compound  symmetry  theory  resistivity times mean free path [×10⁻¹⁶ Ω m²]
KCoN2  P1  ML-DFT (r2SCAN)  192
Cr24Ga8C7N  P3m1  ML-DFT (r2SCAN)  42.6